Surrogate-model predictions

## Pnma PtGe(001) on Fdd2 Sr3As4(110)
ML-estimated r2SCAN+rVV10 results
remark: this method failed a lab check: work of separation
interfacial work of separation: 1.36 J/m^2

## hexagonal Hf5Ge3(10-10) on top of cubic La2O3(110)
ML-estimated r2SCAN+rVV10 results
remark: this method failed a lab check: work of separation
interfacial work of separation: 2.15 J/m^2